Estimated by a model fitted to DFT

crystal & theory & remark & work of separation [J/m²] \\
\hline
orthorhombic NiGe (001)/tetragonal Ti$_2$N (110) junction & surrogate r2SCAN+rVV10 & - & 4.12 \\
cubic BaSe (100)/tetragonal HgCdTe$_2$ (100) [zincblende (110)] junction & surrogate r2SCAN+rVV10 & - & 0.33 \\
Pm-3m TiRe(110) on Fm-3m Li2Se(111) & surrogate r2SCAN+rVV10 & this method failed a lab check: work of separation & 0.86 \\
cubic ZrN (100)/tetragonal CuAlS$_2$ (101) junction & surrogate r2SCAN+rVV10 & this method failed a lab check: work of separation & 1.22 \\
hexagonal WN (10-12)/cubic GaAs (100) junction & surrogate r2SCAN+rVV10 & this method failed a lab check: work of separation & 3.16 \\
cubic Ir (100)/orthorhombic P (010) junction & surrogate r2SCAN+rVV10 & this method failed a lab check: work of separation & 3.6 \\
cubic LiZn (100)/rhombohedral B (01-12) junction & surrogate r2SCAN+rVV10 & this method failed a lab check: work of separation & 2.81 \\
hcp Os (10-10)/rhombohedral RbSmO$_2$ (10-11) junction & surrogate r2SCAN+rVV10 & this method failed a lab check: work of separation & 1.31 \\
orthorhombic MoO$_3$ (100)/orthorhombic LaGaO$_3$ (100) junction & surrogate r2SCAN+rVV10 & - & 0.66 \\
Imm2 Cu2GeTe3(010) on P42/mnm GeO2(100) & surrogate r2SCAN+rVV10 & this method failed a lab check: work of separation & 0.38 \\
hexagonal Cr$_2$AlC (0001)/cubic NdB$_6$ (111) junction & surrogate r2SCAN+rVV10 & - & 3.91 \\
bcc Nb (100)/hexagonal Nb$_3$S$_4$ (11-20) junction & surrogate r2SCAN+rVV10 & - & 2.66 \\
Cmm2 V2MoO8(010) on Immm Sr2PdO3(001) & surrogate r2SCAN+rVV10 & - & 1.96 \\
Al (111) in contact with OsO$_2$ (110) (rutile structure) & surrogate r2SCAN+rVV10 & this method has passed no lab check, and failed one on pairs that react & 2.81 \\
β-W (100)/CsCl-type NdHg (110) junction & surrogate r2SCAN+rVV10 & - & 3.09 \\
Cmcm Hf3AlN(010) on Fm-3m RbBr(100) & surrogate r2SCAN+rVV10 & this method failed a lab check: work of separation & 0.45 \\